orthorhombic Ag2In4Sr in Cmmm; ML-r2SCAN meta-GGA; interband ε2 at 3 eV: 8